| compound | symmetry | functional | conduction-band effective mass [m₀] |
|---|---|---|---|
| orthorhombic SrCaCdSb2 | Cmc21, orthorhombic | ML-r²SCAN+rVV10 | 0.30 |
| monoclinic BiS2 | Cm, monoclinic | ML-r²SCAN+rVV10 | 0.37 |
| orthorhombic LiTlSeBr4Cl2 | Pbca, orthorhombic | ML-r²SCAN+rVV10 | 1.33 |
| monoclinic NaSr2AcTe4 | P2/m, monoclinic | ML-r²SCAN+rVV10 | 0.42 |
| monoclinic MnH39C29Br2N9 | Cm, monoclinic | ML-r²SCAN+rVV10 | 10.7 |
| Sr4Si3O10 | P4/n | ML-r2SCAN meta-GGA | 0.49 |
| monoclinic Ba7Np3Tl2V2O24 | P2, monoclinic | ML-r²SCAN+U | 9.0 |
| orthorhombic V3O4 | Imma, orthorhombic | ML-r²SCAN+U | 3.4 |
| triclinic Sc3Zn7In9Ge7N26 | P-1, triclinic | ML-r²SCAN, without spin-orbit coupling, over all directions | 0.202 |
| monoclinic Na2ZrSnTe4 | P2/c, monoclinic | ML-r²SCAN+rVV10 | 0.63 |
| monoclinic Si6NiSe14 | Cm, monoclinic | ML-r²SCAN+rVV10 | 2.62 |
| tetragonal MgIn2Se4 | I-4, tetragonal | ML-r²SCAN+rVV10 | 0.198 |
| triclinic Rb4H4Te2Cr10·10H2O | P-1, triclinic | ML-r2SCAN meta-GGA | 5.7 |
| monoclinic Rb2NaAsS4 | C2/m, monoclinic | ML-r²SCAN+rVV10 | 0.93 |
| orthorhombic SiSnS4 | Ccce, orthorhombic | ML-r2SCAN meta-GGA | 0.39 |
| monoclinic NaH3P2O7 | C2/m, monoclinic | ML-r2SCAN meta-GGA | 0.53 |
| orthorhombic Mg2BiOF5 | Pmn21, orthorhombic | ML-r²SCAN+rVV10, without spin-orbit coupling, over all directions | 0.92 |
| Na4Au6Se5 | P-1 | ML-r²SCAN+U+rVV10 | 0.43 |
| Sr5Sb2O10 | Cmc21 | ML-r2SCAN meta-GGA | 0.47 |
| tetragonal Fe2SiGe2O9 | P4/m, tetragonal | ML-r²SCAN+rVV10 | 16.5 |
| triclinic LaY7O12 | P1, triclinic | ML-r2SCAN meta-GGA | 0.60 |
| trigonal Ca2Bi2Te5 | P-3m1, trigonal | ML-r²SCAN+rVV10 | 0.30 |
| rhombohedral Ba16OTe15 | R3m, rhombohedral | ML-r²SCAN+rVV10 | 0.62 |
| triclinic Sr2Ti11Cu2O24 | P-1, triclinic | ML-r²SCAN+U | 11.2 |